Predictions of a model fitted to DFT for known or invented materials:

1. NdBi₃S₆ in P2₁/m: ML-DFT (r2SCAN) electron-polaron mass m_pol 0.87 m_0
2. Sr2Ca2Mg3ZnFe in P3m1: ML-DFT (r2SCAN) lowest bare plasma energy over all polarisations 2.06 eV
3. Rh2MgPt2 in C2/m: ML-DFT (r2SCAN) universal anisotropic index 0.41
4. LaCuAsF in P4/nmm: ML-DFT (r2SCAN) reflectivity at 550 nm 44.5 %
5. Lu17MnAl6O36 in P2/c: ML-DFT (r2SCAN) estimated derivative of the smallest direct gap with respect to ln V 0.69 eV
6. ZnSiHg₂O₅ in Fddd, at 300 K: ML-r²SCAN+rVV10 four-phonon percentage of the total scattering rate of heat-carrying phonons 21.6
7. MgCoPt₂V₃(PO₄)₆ in P1: ML-r²SCAN+U magnetisation μ_0M 0.084 T
8. LaPtInGa₂ in P4/nmm: ML-DFT (r2SCAN) real relative permittivity (n² − k²) at 633 nm -1.9
9. In₀.₅Ga₀.₅As₀.₉₃₇₅Sb₀.₀₆₂₅–Cd₀.₁₂₅Mg₀.₈₇₅Se₀.₄₃₇₅Te₀.₅₆₂₅ heterointerface, pseudomorphic on In₀.₈₇₅Al₀.₁₂₅As(001): ML-HSE06+SOC estimated E_g(Cd₀.₁₂₅Mg₀.₈₇₅Se₀.₄₃₇₅Te₀.₅₆₂₅) 2.45 eV
10. Mg₆RuPt in R3̄: ML-DFT (r2SCAN) imaginary part of the interband dielectric function at 2 eV 18.0
11. GeTeO₅ in P2₁/c: ML-r²SCAN shifted to the HSE06 gap optical birefringence at 589 nm 0.042
12. Zr₂AsSe₆ in C2/m: ML-r²SCAN+rVV10 α_s (opaque sample) 66.1 %
13. Ba₂SrMgSi₂O₈ in P3̄m1, at 300 K: ML-r²SCAN+U coherence contribution to lattice thermal conductivity in percent 17.6
14. BeCu₂Ni₂Sn₃Sb₄F₂₈ in P1̄: ML-r²SCAN+U calculated density 4.47 g/cc
15. Ba₂Cu₄InSn₃ in P4̄m2: ML-DFT (r2SCAN) ρλ product along the best axis 13.1 ×10⁻¹⁶ Ω m²
16. ZnAl₂Se₂S₂ in Imma: ML-DFT (r2SCAN) valence band DOS mass 1.96 m_0
17. Fm-3m Ca(111) on P-1 HfZrO4(001) [baddeleyite (001)]: ML-r²SCAN+rVV10 interfacial dipole shift -0.38 eV
18. LaYAu₂Si₂ in P3̄m1: ML-DFT (r2SCAN) average interband ε₂ between 800 and 2500 nm 29.1
19. Ta₂V₃Rh in P6₃/mmc: ML-DFT (r2SCAN) lowest bare plasma energy over all polarisations 2.91 eV
20. NaF(100) on a Ba₃P₂O₈(0001) substrate: ML-r²SCAN+rVV10 with HSE06 band edges conduction-band offset (NaF minus Ba₃P₂O₈) -0.65 eV
21. Fe₂CuGa₃ in P4/mmm: ML-DFT (r2SCAN) V/N 12.8 Å³ per atom
22. Y₃ScSi₃ in P6₃/mcm: ML-DFT (r2SCAN) elastic constant C12 48 GPa
23. Mn4O5 in Cmcm: ML-r²SCAN+U elastic constant C12 104 GPa
24. SrAl₂ in R3̄: ML-DFT (r2SCAN) average interband ε₂ between 800 and 2500 nm 37.4
25. GdYV₂O₈ in I4̄m2: ML-r²SCAN shifted to the HSE06 gap direct absorption onset at α = 1 μm⁻¹ 4.79 eV
26. ordered Sr₁.₇₅Ca₀.₂₅Ge in Pnma, at 300 K: ML-DFT (r2SCAN) phonon frequency below which 50% of the heat is carried 33.0 1/cm
27. Mn₂V₈O₁₅ in C2/c: ML-DFT (r2SCAN) site magnetic moment (max.) 4.0 Bohr magnetons
28. Ba₃PdZn₈ in R3̄m: ML-DFT (r2SCAN) imaginary part of the interband dielectric function at 1 eV 36.7
29. SrTl₆Ga₃FeF₁₉ in P6₃/m: ML-hybrid DFT (HSE06) below-gap reflectance 0.0614
30. KNaSrSiH₄I₂ in Imma: ML-r²SCAN+rVV10 V/N 23.6 Å³ per atom
31. LiGe₂N₃ in Cmc2₁: ML-r²SCAN shifted to the HSE06 gap static refractive index n(0) 2.10
32. Mn2AlAsO6 in Pbcn: ML-r²SCAN+U splitting between the lowest CB and the next like-spin CB 1.00 eV